Surrogate-model predictions

According to surrogate HSE06 hybrid DFT, sodium substituting for aluminum paired with molybdenum substituting for aluminum in alpha-Al2O3 in R-3c, #167 (remark: shallow levels aren't counted) has a (2+/+) charge transition level above the VBM of 0.29 eV.
At the ML-HSE06 hybrid DFT level, vacancy-assisted diffusion of substitutional bismuth on silicon sites in SiC in P63mc, #186 (4H, q = 0) shows a migration barrier of 5.51 eV.
According to ML-HSE06 hybrid DFT, cobalt in an interstitial position paired with a hafnium monovacancy in o-HfO2 in Pca21, #29 has a binding energy (n-type limit, EF = Ec, isolated defects minus complex) of 0.51 eV.
At the ML-predicted HSE06 hybrid DFT level, Ge migration by the interstitial mechanism in ZrO2 in P42/nmc (tetragonal, charge +4) shows a migration barrier of 2.36 eV.
At the estimated HSE06 hybrid DFT level, N on Si's site next to interstitial Be in diamond cubic Si in Fd-3m shows a binding energy (N_Si[-] + Be_i[0] ⇌ (N_Si–Be_i)[-], isolated defects minus complex) of 1.66 eV.